Q: What does ML-r2SCAN give for AuNi₂Ti₃ (P4/mmm)?
A: The Drude plasma energy ħΩ_p is 4.27 eV.

Q: What does ML-r2SCAN give for Ru₄₇Re₈Ca (P-6m2)?
A: The Drude plasma energy ħΩ_p is 4.48 eV.